Machine-learning estimates, not calculations

{"compound": "monoclinic HfO2", "space_group": "P21/c", "system": "complex of tantalum replacing a hafnium atom and interstitial carbon", "method": "ML-estimated HSE06", "complex binding energy for total charge +3 [eV]": -0.08}